The (11-20) surface of Lu2(SO4)3 [R-3] (from the bulk band edges) was studied in ML-r²SCAN, where its electron affinity equals 1.82 eV.
Within ML-HSE, the HoTaO$_{4}$(110) surface [C2/c] (from the bulk band edges) (remark: 4f levels left out) is found to have an electron affinity of 0.73 eV.
The (10-10) surface of CdMgSe2 [P3m1] (from the bulk band edges) was studied in ML-HSE, where its electron affinity equals 4.16 eV.
The (001) surface of CsTl3In2Cl10 [Pbcn] (from the bulk band edges) was studied in ML-HSE, where its electron affinity equals 3.02 eV.
Within ML-r²SCAN+rVV10, the ZnAg$_{2}$SnSe$_{2}$S$_{2}$(100) surface [C2] (from the bulk band edges) is found to have an electron affinity of 4.86 eV.
The (11-1) surface of Cs2AsF7 [C2/c] (from the bulk band edges) was studied in ML-HSE, where its electron affinity equals 2.47 eV.
the TiSi$_{2}$O$_{6}$(11$\bar{1}$) surface [C2/c] (from the bulk band edges) was studied in ML-HSE, where its electron affinity equals 4.25 eV.
Within ML-r²SCAN, the La$_{3}$ScO$_{6}$(21$\bar{3}$4) surface [R$\bar{3}$] (from the bulk band edges) is found to have an electron affinity of 0.00 eV.
Within ML-r²SCAN+U+rVV10, the CsNiBr$_{3}$(10$\bar{1}$1) surface [P6$_{3}$/mmc] (from the bulk band edges) is found to have an electron affinity of 3.58 eV.
Within ML-r²SCAN+rVV10, the (11-23) surface of Ca4HgTe5 [R-3m] (from the bulk band edges) is found to have an electron affinity of 4.02 eV.
Within ML-HSE, the SrCu$_{2}$HfO$_{4}$(100) surface [P2/c] (from the bulk band edges) is found to have an electron affinity of 1.28 eV.
the AgNb$_{2}$SbS$_{10}$(110) surface [C2/c] (from the bulk band edges) was studied in ML-HSE, where its electron affinity equals 3.94 eV.
the ordered CuIn$_{0.5}$Al$_{0.5}$Se$_{0.5}$S$_{1.5}$(10$\bar{1}$) surface [P1] (from the bulk band edges) was studied in ML-r²SCAN, where its electron affinity equals 4.37 eV.
The (010) surface of Co2O3 [Fdd2] (from the bulk band edges) was studied in ML-HSE, where its electron affinity equals 5.05 eV.
the NaNO$_{3}$(20$\bar{2}$5) surface [R3m] (from the bulk band edges) was studied in ML-HSE, where its electron affinity equals 2.71 eV.
Within ML-r²SCAN, the Np(Ti$_{2}$O$_{6}$)$_{2}$(100) surface [I4$_{1}$/a] (from the bulk band edges) is found to have an electron affinity of 6.25 eV.